Values estimated by a neural network for materials that may not exist (not simulated directly)

Crystal  Symmetry  Theory  Remark  Result
SrMo2Ge6  P6/mmm  ML-r2SCAN meta-GGA  -  shear modulus 65 GPa
Rb8ZrSn3F24  P-1  ML-r²SCAN+rVV10  -  hole mass 42 m_e
O13H10N4S  P-1  ML-HSE06 hybrid DFT  -  estimated band gap 4.86 eV
Pt3Ta/a-Al2O3, with 7 O/nm² at the interface  -  ML-r2SCAN meta-GGA  a learned potential made the glass  unrelaxed work of separation 2.63 J/m²
monolayer MoSe2 supported on Nb(110)  -  ML-r²SCAN+rVV10  -  unrelaxed work of separation 1.70 J/m²
Nb-Zr-Al-Ta-O glass (cation ratio Nb:Zr:Al:Ta = 58:35:4:3)  -  ML-r²SCAN with HSE06's shift  a learned potential made the glass; this method failed a lab check  estimated Tauc gap 4.28 eV
Rb4PuNpSe2S4  Aea2  ML-r²SCAN+rVV10  -  bulk modulus 30.9 GPa
crystalline Ir3Sn/a-ZrO2  -  ML-r2SCAN meta-GGA  a learned potential made the glass  unrelaxed work of separation 1.21 J/m²